Approximate values: calculated results with some random noise added.

In this work, the association energy (neutral defects, energy released on pairing) for the N–vacancy complex (N_O–V_Al) in rhombohedral perovskite lanthanum aluminate at the approximate HSE06 level is 4.6 eV.
Modelling the As–S complex (As_N–S_N) in GaN (gallium nitride) with approximate HSE06, one finds that the association energy (neutral defects, energy released on pairing) is 0.0 eV.
[approximate HSE06 with spin–orbit coupling] The CBO (GaAs0.625P0.375 relative to AlAs) for the junction between AlAs and GaAs1−xPx (x = 0.375), pseudomorphic on GaAs(001) is about 0.31 eV.
Based on approximate r²SCAN+rVV10 with HSE06 band edges, the CBO (MoSeS relative to MoTeSe) for monolayer MoSeS stacked on monolayer MoTeSe is estimated at about -0.1 eV.
As for the hexagonal MoSe2(0001)/orthorhombic RuSb2(010) heterojunction, the CBO (MoSe2 relative to RuSb2) with approximate r²SCAN+rVV10 with HSE06 band edges comes out at about 0.73 eV.
Approximate r²SCAN predicts the W_sep (unrelaxed) for BaCr in contact with Al2O3 (remark: a learned potential made the glass) to be about 2.17 J/m².
The short answer is that the approximate HSE06 association energy (neutral defects, energy released on pairing) for the Nb–H complex (Nb_W–H_i) in 2H-tungsten diselenide is 1.5 eV.
The approximate HSE06 number for the association energy (N_O[0] + V_In[0] -> (N_O-V_In)[0], energy released on pairing) of the N–vacancy complex (N_O–V_In) in InGaZnO4 (IGZO) (P2/m, ordered mixed crystal) (remark: the host may rearrange around v_In(0)) is 3.2 eV.
Note that the approximate r²SCAN with HSE06 band edges n-type Schottky barrier for AlSb(001) with a Ni3Si overlayer (remark: this method failed its lab check) is 0.92 eV.
When C migration by the vacancy mechanism in Sc2O3 (Ia-3, bixbyite, on O's site, paired with a vacancy of O, charge 0) is treated with approximate HSE06, the energy at the top of the highest solute-atom jump is 2.70 eV.
For Nb-vacancy-assisted migration of Nb-site Ti in Nb (niobium), the energy at the top of the highest solute-atom jump expected from approximate r²SCAN is 0.02 eV.
Note on Ca0.5Pb0.5HfO3/LaScO3 on Ca0.5Pb0.5HfO3(001) (remark: this method failed a lab check: barrier for electrons): CBO (LaScO3 relative to Ca0.5Pb0.5HfO3) with approximate dielectric-dependent hybrid with spin–orbit coupling is about 0.66 eV.
